AlTaO4 (Pnc2) | ML-r2SCAN meta-GGA | effective mass of holes in the c direction 2.44 m_e
monoclinic Ca₃Al₆PtRh₁₂ (Cm) | ML-r2SCAN meta-GGA | reflectivity at 650 nm 61.9 %
Cs2TlVF6 (R32) | ML-r²SCAN+U and HSE06 | optical index n 1.575
orthorhombic MnSi₂B₂O₈ (Pnma) | ML-r²SCAN+U shifted to the HSE06 gap | n at 589 nm 1.63
Cs4InP10 (R3m) | ML-r2SCAN meta-GGA | N(E_F) 0.391 per eV per atom
orthorhombic BaCoRu (Imma) | ML-r2SCAN meta-GGA | second-order elastic constant C13 52 GPa
monoclinic SrBiSb (P2₁/m) | ML-r²SCAN+rVV10 | minimum unscreened plasma energy over polarizations 0.96 eV
VTiMn2 (Fm-3m) | ML-r2SCAN meta-GGA | ε_2^inter(1.5 eV) 20.5
hexagonal Zr₉Sc₂Sb₃Te₄N₆ (P6₃/mcm) | ML-r2SCAN meta-GGA | density of states at the Fermi level with spin-orbit coupling 0.347 per eV per atom
a-Ta₂O₅-TiO₂-SiO₂-La₂O₃ (molar ratio 44.7:28.8:19.7:6.8) | ML-r²SCAN with HSE06's shift (remark: a learned potential made the glass; this method failed a lab check) | refractive index n at λ = 633 nm 2.063
Nb4NiRu3 (P4/mmm) | ML-r2SCAN meta-GGA | bulk/shear modulus ratio 3.70
orthorhombic Cd₆Ga₅Sn (Immm) | ML-r2SCAN meta-GGA | second-order elastic constant C66 10.7 GPa
monoclinic CaNb₂O₃(VO₄)₂ (C2/c) | ML-r2SCAN meta-GGA | shear-wave speed c_s 3.53 km/s
rhombohedral La₃VSn₂O₉ (R-3m), absolute temperature 300 K | ML-r2SCAN meta-GGA | lattice thermal conductivity κ_l in the c direction 2.22 W/(m K)
trigonal LaMg₂In₂ (P-3m1) | ML-r2SCAN meta-GGA | CIE L* 79.6
AgScSiSe4 (I-4) | ML-r²SCAN+rVV10 shifted to the HSE06 gap | n(E ⊥ c) at 589 nm 2.71